| formula | space group | case | theory | remark | result |
|---|---|---|---|---|---|
| rhombohedral InAlSb$_2$ | R3m | H$_{i}$, in the growth environment that most promotes this defect | ML-r2SCAN+rVV10 with HSE06 band edges | further charges may be stable | energy of formation for net charge -1 with the electron chemical potential at the VBM 2.1 eV |
| orthorhombic Ca$_2$Hf$_6$As$_4$Pt$_6$Rh$_3$ | Fmmm | - | ML-r2SCAN meta-GGA | - | ε$_2$^inter(0.75 eV) 30 |
| tetragonal ScPdIn$_2$ | I4/mmm | - | ML-r2SCAN meta-GGA | - | best-axis ρλ 14 ×10⁻¹⁶ Ω m² |
| C5H18B9N | P-1 | - | ML-r2SCAN+rVV10 | - | m$_{dh}$* 11 m_0 |
| Al3Zn | P42/mcm | - | ML-r2SCAN meta-GGA | - | cohesive energy E$_c$ 3.0 eV/atom |
| monoclinic K$_2$Mg$_3$Tl$_3$Ga$_5$Co$_2$F$_{30}$ | P2$_1$/c | - | ML-r2SCAN meta-GGA | - | κ$_{ph}$,min 0.9 W m-1 K-1 |
| rhombohedral Sc$_5$NiAg$_2$O$_9$ | R$\bar{3}$ | - | ML-r2SCAN meta-GGA | - | m$_h$* (ab plane) 6 m_0 |
| tetragonal HfGa$_2$Al | I$\bar{4}$m2 | - | ML-r2SCAN meta-GGA | - | ε$_2$^inter(1.5 eV) 15 |